Machine-learning estimates, not calculations

{"compound": "monoclinic zirconium(IV) oxide", "system": "pair made of a Te-for-O substitution and an interstitial vanadium atom", "method": "ML-HSE", "pairing energy (positive if bound) for Te_O^{+2} + vanadium_i^{+3} → (Te_O-vanadium_i)^{+5} [eV]": -0.47}
{"compound": "4H-carborundum", "system": "pair made of an As-for-Si substitution and a Cr-for-Si substitution", "method": "estimated HSE", "pairing energy (positive if bound) for As_Si^{+1} + Cr_Si^{0} → (As_Si-Cr_Si)^{+1} [eV]": 0.04}